Estimates, from a fitted model

Columns: ML-estimated elastic constant C13 [GPa]; ML-estimated melting point [K]; ML-estimated Debye θ [K]; ML-estimated shear modulus [GPa]; ML-estimated mean atomic volume [Å³]
SmNi2B2N = 138 1906 460 86 10.99
LiY0.99Er0.01F4 = 55 1102 430 35.4 11.95
indium(III) arsenate (InAsO₄) = 76 1523 390 45.1 12.81
Li8 O6 Ru1 = 52 1329 660 57 8.54
Sb₁.₉₄Nd₀.₀₆Te₃ = 24.1 880 170 18.4 32.1
scandium thiophosphate (ScPS₄) = 17.0 1119 280 16.1 22.3
B1 S3 Sb1 = 13.5 747 210 12.3 21.8
SrH2O2 = 10.4 1016 340 19.6 11.96
Sr2MnSnF10 = 41.8 1104 330 26.3 14.32
Zn0.99Mg0.01O = 107 2120 430 44.3 12.06
HfCoCl6 = 7.1 825 190 10.7 24.7
Co2 Cu1 = 112 1453 410 67 11.32
Ag0.99Cu0.01GaSe2 = 51 1126 200 17.6 24.4
YbIO = 15.1 1606 190 23.5 23.3
Cs2NaCoSO6 = 25.1 971 250 15.6 17.37
Cl3CoNa = 13.3 683 210 9.2 22.5
Sn₀.₈Ta₀.₂ = 47.8 1015 210 38.8 23.8
B2 Nb5 Si1 = 134 2766 560 152 14.07
Er1 P3 = 41.5 1506 340 47.0 19.10